Estimated by a model fitted to DFT

NaCl (110) (Fm-3m) on BeTe (110) (F-43m) was studied in ML-predicted r²SCAN+rVV10, where its work of interfacial separation equals 0.71 J m-2.
Within ML-predicted r²SCAN+rVV10, HfW2 (110) (Fd-3m) on MgAu (110) (Pm-3m) is found to have a work of interfacial separation of 3.14 J m-2.
Fe (110)/Al2SiO5 (101) (andalusite structure) was studied in ML-predicted r²SCAN+rVV10 (remark: this method failed a lab check: a work of adhesion's change between two substrates), where its work of separation (WoS) equals 1.22 J m-2.
Within ML-predicted r²SCAN+rVV10, R-3m PtCoO2(01-12) on Pmmn Cu3Al(100) is found to have a work of interfacial separation of 2.46 J m-2.
Within ML-predicted r²SCAN+rVV10, PtSi (100) (Pnma) on ThNi2 (10-10) (P6/mmm) is found to have a work of interfacial separation of 4.31 J m-2.
La (0001) (P63/mmc) on SrCl2 (111) (Fm-3m) was studied in ML-predicted r²SCAN+rVV10 (remark: this method failed a lab check: work of separation), where its work of interfacial separation equals 0.39 J m-2.
P6/mmm MgB2(10-11) on P-3m1 SnS2(0001) was studied in ML-predicted r²SCAN+rVV10 (remark: this method failed a lab check: work of separation), where its work of interfacial separation equals 1.44 J m-2.
ZrIr3 (111) (Pm-3m) on ZnO2H2 (010) (P212121) was studied in ML-predicted r²SCAN+rVV10 (remark: this method failed a lab check: work of separation), where its work of interfacial separation equals 1.82 J m-2.